Values estimated by a neural network for materials that may not exist (not calculations).

ML-r2SCAN predicts that trigonal Ca2Ag4Mg3 [#164] has an absorptance averaged over the solar spectrum in the opaque limit of 19 %.
ML-r2SCAN predicts that CaHfNbAu [P4/mmm] has an absorptance averaged over the solar spectrum in the opaque limit of 41 %.
ML-r2SCAN gives orthorhombic SrAuIn4 [#63] an absorptance averaged over the solar spectrum in the opaque limit of 28 %.
ML-r2SCAN gives Mg4InIrRh5 [Cm] an absorptance averaged over the solar spectrum in the opaque limit of 37 %.
ML-r2SCAN predicts that hexagonal Ti9Al15Zn5Si [#174] has an absorptance averaged over the solar spectrum in the opaque limit of 43 %.
ML-r2SCAN predicts that Hf2IrCu [P21/m] has an absorptance averaged over the solar spectrum in the opaque limit of 43 %.
ML-r2SCAN gives La2FeIrSn4 [Amm2] an absorptance averaged over the solar spectrum in the opaque limit of 48 %.
ML-r2SCAN predicts that TiZrRh [F-43m] has an absorptance averaged over the solar spectrum in the opaque limit of 41 %.